{"formula": "CsVBr3", "sg": "P63cm", "case": "at 300 K", "xc": "ML-r2SCAN+U+rVV10", "isotopically pure lattice thermal conductivity [W/(m K)]": 0.83}
{"formula": "ML SnSe₂/TiN (110) interface", "xc": "ML-r2SCAN+rVV10", "unrelaxed work of separation [J/m²]": 3.55}
{"formula": "RuAsP", "sg": "Pmn21", "case": "C on P's site", "xc": "ML-r2SCAN with HSE06 band edges", "remark": "further charges may be stable", "transition level above valence band (0/-1) [eV]": 0.36}
{"formula": "amorphous As₄₅Te₃₅Se₁₂S₈", "xc": "ML-r2SCAN+rVV10", "remark": "a learned potential made the glass", "Young's modulus [GPa]": 18.6}